## Sc3Pt4Zn2 (C2/m, #12)
ML-DFT (r2SCAN) results
ν: 0.374

## Nb3B2 (P4/mnc)
ML-DFT (r2SCAN) results
ν: 0.210

## CuS2 (Pa-3)
ML-DFT (r2SCAN) results
ν: 0.312

## TbRh2B2C (I4/mmm, #139)
ML-DFT (r2SCAN) results
ν: 0.376

## Li2B2Ge5 (Cmcm, #63)
ML-DFT (r2SCAN) results
ν: 0.199

## ordered Ta0.5Nb0.5Cr2 (C2/m, #12)
ML-DFT (r2SCAN) results
ν: 0.271

## Ta3Te4 (C2/m, #12)
ML-r2SCAN+rVV10 results
ν: 0.246

## Np2AsSe4 (C2/m, #12)
ML-r2SCAN+rVV10 results
ν: 0.298

## Se2O3F2 (I4_1cd, #110)
ML-r2SCAN+rVV10 results
ν: 0.262

## K2NaAgH12C12O14 (C2/m, #12)
ML-r2SCAN+rVV10 results
ν: 0.335

## Ca2Al3Au (R-3m)
ML-DFT (r2SCAN) results
ν: 0.227

## Ba3Y3ScS8 (R-3m, #166)
ML-DFT (r2SCAN) results
ν: 0.249

## ErAuAl (Pnma, #62)
ML-DFT (r2SCAN) results
ν: 0.290

## La9Zr4GaCu3 (P-62m, #189)
ML-DFT (r2SCAN) results
ν: 0.326

## Ta(SeO4)F (P-1, #2)
ML-r2SCAN+U results
ν: 0.217

## La3Cu4Si4 (Immm, #71)
ML-DFT (r2SCAN) results
ν: 0.246

## ZrNiCuAl2 (I-4m2, #119)
ML-DFT (r2SCAN) results
ν: 0.333

## LaBaAl4 (F-43m, #216)
ML-DFT (r2SCAN) results
ν: 0.215

## Sn3Te14C12S7 (P3m1)
ML-DFT (r2SCAN) results
ν: 0.230

## MgCo3 (Pm-3m, #221)
ML-DFT (r2SCAN) results
ν: 0.325

## MgIrGa3 (Pm-3m, #221)
ML-DFT (r2SCAN) results
ν: 0.323

## Nb3VIr7 (Cmcm)
ML-DFT (r2SCAN) results
ν: 0.285

## Sr3Ca5La2Zn5Ge5 (F-43m)
ML-DFT (r2SCAN) results
ν: 0.217

## CaGa3Sn3C4 (C2/m, #12)
ML-DFT (r2SCAN) results
ν: 0.253

## Y2BaTe (Cmcm)
ML-r2SCAN+rVV10 results
ν: 0.245

## La17Zn6In4Ge2Rh4 (P-3m1, #164)
ML-DFT (r2SCAN) results
ν: 0.325

## TaAlIn4Mo4Ir3 (P4/mmm, #123)
ML-DFT (r2SCAN) results
ν: 0.312

## SrMg2AuSi (I4mm, #107)
ML-DFT (r2SCAN) results
ν: 0.254

## LiGeAsSe (Pmm2, #25)
ML-DFT (r2SCAN) results
ν: 0.287

## ZrScGe (P4/nmm, #129)
ML-DFT (r2SCAN) results
ν: 0.263

## Sr2GaAg3Bi4 (P-4m2, #115)
ML-r2SCAN+rVV10 results
ν: 0.408

## Pt2In4Ga (C2/m, #12)
ML-DFT (r2SCAN) results
ν: 0.353